# Machine-learning estimates for possibly hypothetical materials (not calculations)

compound & space group & case & theory & remark & result \\
\hline
tungsten cobalt nitride W$_4$Co$_3$N & No. 166 & - & ML-r²SCAN & - & predicted band gap 0.00 eV \\
CsNa2AlO3 & C2/m & (010) surface, from the bulk band edges & ML-HSE & - & ionization energy 3.83 eV \\
CaZrSiCl$_2$ & No. 156 & - & ML-r²SCAN & without LO-TO splitting & top optical phonon 338 cm-1 \\
intermetallic ScMg$_2$Ir$_2$ & No. 185 & - & ML-r²SCAN & - & bulk modulus 118 GPa \\
strontium pyrotantalate & No. 227 & - & ML-HSE & - & predicted band gap 3.29 eV \\
LiIn(TeO$_3$)$_2$ & No. 62 & at T = 300 K & ML-r²SCAN & - & isotopically pure lattice thermal conductivity 1.60 W/(m K) \\
Sn$_2$CoTeO$_6$ & No. 2 & - & ML-r2SCAN+U & - & mean electron mass 0.92 m_e \\
amorphous DyNbO4 on 4H-SiC & - & - & ML-r2SCAN with hybrid band edges & a learned potential made the glass; this method failed a lab check; 4f levels left out & electron barrier -0.24 eV \\
InAs–In$_x$Ga$_{1-x}$P (x = 0.9375) heterointerface on a (110) GaP substrate & - & - & ML-HSE06 + spin-orbit coupling & this method failed a lab check & hole barrier from the first layer into the second 0.69 eV \\
In8Pb2Sn & C2/m & - & ML-r²SCAN & - & shear modulus 6.7 GPa \\
TiV2O4 & Cmmm & Ti migration by the interstitial mechanism, charge: 2, path: the easiest & ML-HSE06 on a learned potential's paths & - & migration barrier 1.59 eV \\
In(101) on Y2Si2O7(111) (thortveitite structure) & - & - & ML-r2SCAN+rVV10 with HSE06 band edges & - & electron barrier 2.27 eV \\
Tl$_{10}$In$_5$Sb$_6$P$_9$(100) surface & No. 12 & - & ML-r²SCAN & - & ionization energy 3.98 eV \\
yttrium sesquioxide & No. 164 & N$_{O}$ defect & ML-r2SCAN with HSE06 band edges & further charges may be stable & transition level above valence band (+1/0) 1.71 eV \\
crystalline WYN2 on amorphous HfO2 & - & - & ML-r²SCAN & a learned potential made the glass & unrelaxed work of separation 2.32 J/m² \\
lithium aluminum rhodium oxide Li$_2$AlRhO$_4$ & No. 12 & V$_{O}^{0}$ defect, in the oxygen-rich limit & ML-r²SCAN & - & defect formation energy 3.95 eV \\